- PtIr2Pd (P31m, trigonal): ML-r2SCAN intraband plasma frequency 7.0 eV
- CrAgB3 (P-3m1, trigonal), neutral silver vacancy, Ag-rich limit: ML-r2SCAN formation energy 0.6 eV
- CoAl2O4 spinel, (110) surface plane: ML-r2SCAN valence band maximum below the vacuum level 5.0 eV
- Li4CoPtO6 (C2, monoclinic): ML-HSE06 estimated bandgap energy 2.4 eV
- Cu3Be/amorphous ZrO2, interfacial oxygen 2 nm⁻²: ML-r2SCAN (remark: a learned potential made the glass; this method failed a lab check) effective workfunction Φ_eff 4.1 eV
- Ba2PuNbO6 (C2/m, monoclinic): ML-PBEsol+U electronic dielectric constant 6.4
- S in Au at 700 K: ML-r2SCAN ΔG_seg at grain boundaries -0.7 eV
- Si0.375Ge0.625/Si on Si0.9375Ge0.0625(001): ML-HSE06 with spin–orbit coupling (remark: this method failed a lab check) CBO (Si − Si0.375Ge0.625) -0.3 eV
- ScW(PO4)3 (R-3, rhombohedral): ML-r2SCAN mh* 10 mₑ
- Ca2Se(CrSe4) (P21/c, monoclinic): ML-r2SCANh estimated bandgap energy 1.0 eV
- SrHfO3 (P4mm), Cl on O's site: ML-HSE06 (remark: further charges may be stable) (+/0) CTL above the VBM 5.4 eV
- AcCoSb2 (P4/nmm, tetragonal): ML-r2SCAN bulk elastic modulus 63 GPa
- melt-quenched amorphous 36GeO2-28.1TiO2-12.4P2O5-23.6WO3 (mol%): ML-r2SCAN with HSE06's shift (remark: a learned potential made the glass; this method failed a lab check) estimated optical gap E_opt from Tauc extrapolation 4.3 eV
- Sr4Ca2Hf3O10S2 (P21/c, monoclinic): ML-r2SCAN optical dielectric constant calculated with r2SCAN 4.1
- AgAl3As2Se2 (P-4m2), Hf on Al's site, in the growth that favours it most: ML-r2SCAN with HSE06 band edges (remark: further charges may be stable) defect formation energy E^f for a mid-gap Fermi level 1.7 eV
- ScCo on O-terminated diamond(111): ML-r2SCAN with HSE06 band edges (remark: this method failed a lab check) n-type barrier height 4.0 eV